A fitted model's guesses for real and hypothetical materials:

[ML-r²SCAN+rVV10 with HSE06 band edges] Pd2Si(10-10) [P-62m] on top of LaN(100) [Fm-3m] (remark: this method failed a lab check): electron Schottky barrier = -0.40 eV
[ML-r²SCAN+rVV10 with HSE06 band edges] Co2AlSi2(01-11) [P-3m1] on top of ScAlN2(100) [Pmc2_1] [wurtzite (11-20)] (remark: this method failed a lab check): electron Schottky barrier = 1.74 eV
[ML-r²SCAN+rVV10 with HSE06 band edges] Rh(110) [Fm-3m] on top of MgO(100) [Fm-3m] (remark: this method failed a lab check): electron Schottky barrier = 3.43 eV
[ML-r²SCAN+rVV10 with HSE06 band edges] P63/mmc ScTe(10-11) on Pna21 ZnGeN2(010) (remark: this method failed a lab check): electron Schottky barrier = 1.00 eV
[ML-r²SCAN+rVV10 with HSE06 band edges] Sn(110) [I4_1/amd] on top of Si2N2O(010) [Cmc2_1] (remark: this method failed a lab check): electron Schottky barrier = 4.32 eV
[ML-r²SCAN+rVV10 with HSE06 band edges] Pm-3m Sr3SnO(100) on P-4m2 HgCdTe2(001) [zincblende (100)] (remark: this method failed a lab check): electron Schottky barrier = -0.38 eV
[ML-r²SCAN+rVV10 with HSE06 band edges] Fe(110) [Im-3m] on top of CaMoO4(001) [I4_1/a] (remark: this method failed a lab check): electron Schottky barrier = 0.62 eV
[ML-r²SCAN+rVV10 with HSE06 band edges] Ti3Se4(10-10) [P6_3/m] on top of PbTe(100) [Fm-3m] (remark: this method failed a lab check): electron Schottky barrier = -0.43 eV
[ML-r²SCAN+rVV10 with HSE06 band edges] Al(110) [Fm-3m] on top of Li2Te(111) [Fm-3m] (remark: this method failed a lab check): electron Schottky barrier = 1.40 eV
[ML-r²SCAN+rVV10 with HSE06 band edges] Pm-3m NdZn(110) on Ima2 Ca2Ga2O5(010) (remark: this method failed a lab check; 4f levels left out): electron Schottky barrier = 0.35 eV
[ML-r²SCAN+rVV10 with HSE06 band edges] Al(111) [Fm-3m] on top of MgF2(101) [P4_2/mnm], coincidence cell 2 (remark: this method failed a lab check): electron Schottky barrier = 2.61 eV
[ML-r²SCAN+rVV10 with HSE06 band edges] Pnma Ni3B(011) on R-3m CuAlO2(01-12) (remark: this method failed a lab check): electron Schottky barrier = 1.73 eV
[ML-r²SCAN+rVV10 with HSE06 band edges] WC(10-11) [P-6m2] on top of FeS2(100) [Pa-3] (remark: this method failed a lab check): electron Schottky barrier = 0.42 eV
[ML-r²SCAN+rVV10 with HSE06 band edges] Fe3Al(100) [Fm-3m] on top of BaZrO3(100) [Pm-3m] (remark: this method failed a lab check): electron Schottky barrier = 1.38 eV
[ML-r²SCAN+rVV10 with HSE06 band edges] Pt(110) [Fm-3m] on top of HfSe2(0001) [P-3m1] (remark: this method failed a lab check): electron Schottky barrier = 0.25 eV
[ML-r²SCAN+rVV10 with HSE06 band edges] Ta6S(10-1) [C2/c] on top of Ca2Al2O5(010) [Ima2] (remark: this method failed a lab check): electron Schottky barrier = 1.27 eV
[ML-r²SCAN+rVV10 with HSE06 band edges] BiTi8O7(010) [Cmmm] on top of Zn2SnO4(100) [Imma] [spinel (110)] (remark: this method failed a lab check): electron Schottky barrier = -0.17 eV
[ML-r²SCAN+rVV10 with HSE06 band edges] Fm-3m Ac(111) on Fm-3m PbSe(100) (remark: this method failed a lab check): electron Schottky barrier = -0.18 eV
[ML-r²SCAN+rVV10 with HSE06 band edges] TiN(100) [Fm-3m] on top of BaSi2O5(100) [Pnma] (remark: this method failed a lab check): electron Schottky barrier = 1.79 eV
[ML-r²SCAN+rVV10 with HSE06 band edges] Zr5Si3(0001) [P6_3/mcm] on top of V2O5(001) [P2_1/m] (remark: this method failed a lab check): electron Schottky barrier = 0.24 eV
[ML-r²SCAN+rVV10 with HSE06 band edges] C2/m TaSb2(10-1) on P63/mmc MoSe2(0001) (remark: this method failed a lab check): electron Schottky barrier = 0.82 eV
[ML-r²SCAN+rVV10 with HSE06 band edges] Pm-3m RuAl(110) on Pnnm FeSe2(010) (remark: this method failed a lab check): electron Schottky barrier = 1.18 eV
[ML-r²SCAN+rVV10 with HSE06 band edges] Os(10-11) [P6_3/mmc] on top of SrNb2O6(011) [P2_1/c] (remark: this method failed a lab check): electron Schottky barrier = 1.09 eV
[ML-r²SCAN+rVV10 with HSE06 band edges] R-3m PtCoO2(0001) on P-3m1 Nd2O3(0001), fit 2 (remark: this method failed a lab check; 4f levels left out): electron Schottky barrier = 2.52 eV